The ML-estimated Debye temperature of Au3 Li4 Mg1 at room temperature is 210 kelvins.
Right, the ML-estimated Debye temperature of Pb1.25Mg0.75Pd is 202 K.
Bear in mind that Pb1 Pd1 Se1 (P2_13) has an ML-estimated Debye temperature of 167 kelvin.
Q: What is the ML-estimated Debye temperature of RhAu2Ag?
A: 218 kelvin.
At room temperature, Sr0.985Ba0.007VO1.0185S1.8915 has an ML-estimated Debye temperature of 300 K.
Thanks — so Bi2 Na1 has an ML-estimated Debye θ of 122 K, right?
Moreover, Co1 Gd1 Ge2 has an ML-estimated Debye characteristic temperature of 303 K.
Ge4 Li1 Rh1 has an ML-estimated Debye temperature of approximately 373 kelvins.